Estimates from a network trained on simulations for possibly hypothetical materials (not calculations)

When K<sub>4</sub>Ba<sub>3</sub>CaMn<sub>16</sub>Bi<sub>8</sub> (P1, #1) is calculated with ML-r²SCAN+rVV10, the E<sub>form</sub> is -0.29 eV atom⁻¹.